Estimates for ideal, clean interfaces

When Ag(001) deposited on Fe2P-structured Pd2Si(10−11) is calculated with estimated r2SCAN+rVV10 (remark: this method has passed no lab check, and failed one on pairs that react), the work of separation is 2.15 J/m2.

When the Pm-3m VRh3(110)/P42/mnm SnO2(100) interface is calculated with estimated r2SCAN+rVV10 (remark: this method failed a lab check: work of separation), the work of separation is 2.98 J/m2.

We ran estimated r2SCAN+rVV10 on the I4/mmm TiGa3(112)/Cmc21 Si2N2O(110) interface (remark: this method failed a lab check: work of separation) and found that its work of separation is 2.01 J/m2.

When the Pm-3m HoHg(110)/Fm-3m RbF(100) interface is calculated with estimated r2SCAN+rVV10 (remark: this method failed a lab check: work of separation), the work of separation is 0.57 J/m2.

When the Fm-3m Ba2MgWO6(100)/Fd-3m ZnGa2O4(100) interface is calculated with estimated r2SCAN+rVV10, the work of separation is 1.96 J/m2.

We ran estimated r2SCAN+rVV10 on the Pm-3m ErMg(110)/Fm-3m Mg2Sn(111) interface (remark: this method failed a lab check: work of separation) and found that its work of separation is 1.42 J/m2.

We ran estimated r2SCAN+rVV10 on the Pm-3n Nb3Au(111)/Fm-3m Co(100) interface and found that its work of separation is 4.08 J/m2.

We ran estimated r2SCAN+rVV10 on the I4/mmm Gd2BiO2(101)/Pm-3m PdCu3(100) interface and found that its work of separation is 1.66 J/m2.

We ran estimated r2SCAN+rVV10 on the Fm-3m Pd(110)/Fm-3m CrN(100) interface (remark: this method failed a lab check: work of separation) and found that its work of separation is 2.47 J/m2.

We ran estimated r2SCAN+rVV10 on Pm-3m CoAl(111) on Fm-3m Rh(100) and found that its work of separation is 4.89 J/m2.

We ran estimated r2SCAN+rVV10 on the Pnma Ni3B(010)/I4/mcm Fe2B(101) interface and found that its work of separation is 4.68 J/m2.

We ran estimated r2SCAN+rVV10 on the P63/mmc Lu(0001)/Fm-3m MgS(100) interface (remark: this method failed a lab check: work of separation) and found that its work of separation is 1.42 J/m2.

We ran estimated r2SCAN+rVV10 on Ti(0001) on La2SiO5(100) (X1 oxyorthosilicate structure) (remark: this method failed a lab check: a work of adhesion's change between two substrates) and found that its work of separation is 1.79 J/m2.

When the P63/mmc Ru(0001)/Cmcm InPO4(112) interface is calculated with estimated r2SCAN+rVV10 (remark: this method failed a lab check: work of separation), the work of separation is 1.37 J/m2.

When the Pm-3n V3Sn(110)/Pm-3m ZrIr3(111) interface is calculated with estimated r2SCAN+rVV10, the work of separation is 5.34 J/m2.

We ran estimated r2SCAN+rVV10 on the Pm-3m LaPd3(100)/I4/mmm Pt2Si(100) interface and found that its work of separation is 3.21 J/m2.

We ran estimated r2SCAN+rVV10 on the Cmcm Pd3Te2(021)/P63/mmc Ti(10-11) interface and found that its work of separation is 3.71 J/m2.

We ran estimated r2SCAN+rVV10 on the Pm-3m ScPd3(100)/Pm-3m Pd3Sn(111) interface and found that its work of separation is 3.26 J/m2.

We ran estimated r2SCAN+rVV10 on P63/mmc Mo2GaC(0001) on I4/mmm Ca4P2O(001) (remark: this method failed a lab check: work of separation) and found that its work of separation is 1.95 J/m2.

When the F-43m ZnS(110)/Pm-3m K3OI(100) interface is calculated with estimated r2SCAN+rVV10, the work of separation is 0.95 J/m2.

When I-42d CuInS2(101) on I-42d MgSiAs2(110) is calculated with estimated r2SCAN+rVV10, the work of separation is 0.82 J/m2.

When Pm-3n Cr3Si(100) on C2/m TiO(20-1) is calculated with estimated r2SCAN+rVV10, the work of separation is 3.03 J/m2.

We ran estimated r2SCAN+rVV10 on the P63/mcm Hf5Ge3(10-10)/I-43d Th3Sb4(110) interface (remark: this method failed a lab check: work of separation) and found that its work of separation is 2.44 J/m2.

When P-3m1 Co2AlSi2(0001) on Fm-3m ScSe(100) is calculated with estimated r2SCAN+rVV10, the work of separation is 1.96 J/m2.

We ran estimated r2SCAN+rVV10 on the C2/m NbSb2(001)/Fm-3m HoN(100) interface (remark: this method failed a lab check: work of separation) and found that its work of separation is 1.93 J/m2.

When Mg(0001) deposited on molybdenum disilicide-structured WSi2(101) is calculated with estimated r2SCAN+rVV10 (remark: this method has passed no lab check, and failed one on pairs that react), the work of separation is 2.09 J/m2.

When the Pm-3m TiRe(110)/P-4m2 InGaSb2(001) [zincblende (100)] interface is calculated with estimated r2SCAN+rVV10 (remark: this method failed a lab check: work of separation), the work of separation is 2.78 J/m2.

When the Fm-3m Pt(100)/I41/a BaMoO4(101) interface is calculated with estimated r2SCAN+rVV10 (remark: this method failed a lab check: work of separation), the work of separation is 0.7 J/m2.

We ran estimated r2SCAN+rVV10 on the P63/mmc PdTe(10-10)/P4/mmm TiAl(001) interface and found that its work of separation is 3.21 J/m2.

When the Fm-3m PtIn2(111)/P-3m1 Ag2BaS2(0001) interface is calculated with estimated r2SCAN+rVV10 (remark: this method failed a lab check: work of separation), the work of separation is 1.42 J/m2.

When the Pm-3m LaSn3(110)/Pnma Ni2Si(100) interface is calculated with estimated r2SCAN+rVV10, the work of separation is 2.55 J/m2.

We ran estimated r2SCAN+rVV10 on the C2/m Nb6C5(11-1)/R-3m LiPb(10-11) interface and found that its work of separation is 2.16 J/m2.